Estimated by a model fitted to DFT

compound  space group  case  functional  result
monoclinic zirconium oxide  P2_1/c  lutetium incorporated on the zirconium sublattice neighboring carbon incorporated on the zirconium sublattice (Lu_Zr–C_Zr)  ML-estimated HSE06  binding energy (positive if bound) for neutral defects 1.02 eV
ZnO (zinc monoxide)  -  interstitial vanadium atom neighboring aluminum incorporated on the zinc sublattice  surrogate HSE06  binding energy (positive if bound) for (Al_Zn–vanadium_i) (q = +3) formed from Al_Zn (q = +1) + vanadium_i (q = +2) -1.13 eV
anatase (titanium(IV) oxide)  -  interstitial iron atom neighboring indium incorporated on the titanium sublattice (Fe_i–In_Ti)  ML-predicted HSE06  binding energy (positive if bound) for Fermi level at the host's own trapped hole's level 0.11 eV
4H-carborundum  P6_3mc  interstitial lithium atom neighboring beryllium incorporated on the silicon sublattice (Li_i–Be_Si)  ML-estimated HSE06  binding energy (positive if bound) for (Be_Si–Li_i) (q = 0) formed from Be_Si (q = -1) + Li_i (q = +1) 1.46 eV
cubic boron monoarsenide  -  boron-site vacancy neighboring magnesium incorporated on the boron sublattice (V_B–Mg_B)  ML-predicted HSE06  binding energy (positive if bound) for neutral defects 1.18 eV
alpha-quartz SiO2  P3221  Nb on Si's site next to Zn on Si's site  estimated HSE06  binding energy (positive if bound) for (Nb_Si–Zn_Si) (q = -3) formed from Nb_Si (q = -1) + Zn_Si (q = -2) -1.27 eV
GaAs (gallium monoarsenide)  -  interstitial fluorine atom neighboring yttrium incorporated on the gallium sublattice (F_i–Y_Ga)  ML-HSE06  binding energy (positive if bound) for p-type limit, EF = Ev 0.38 eV
InGaZnO4  P2/m  Sn on Zn's site next to a vacancy of In, an ordered alloy  ML-estimated HSE06  binding energy (positive if bound) for (Sn_Zn–V_In) (q = -1) formed from Sn_Zn (q = +2) + V_In (q = -3) 2.01 eV